Rb4Li6Hf3Be2I26 (R-3) was studied in ML-HSE, where its predicted energy gap equals 3.12 eV.
the InP/HgxCd1−xS (x = 0.625) heterojunction on InP0.9375Sb0.0625(001) was studied in ML-HSE06+SOC (remark: this method failed a lab check), where its valence band offset ΔE_v (positive if lower in Hg0.625Cd0.375S) equals 0.31 eV.
Within ML-HSE06, on the structure from r²SCAN, FeVO4 (P1) is found to have an optical dielectric constant of 5.12.
Within ML-r²SCAN+rVV10, Pd(111) on Ta2C(0001) (anti-CdI2 structure) (remark: this method failed a lab check) is found to have a work of interfacial separation per unit area of 5.62 J/m^2.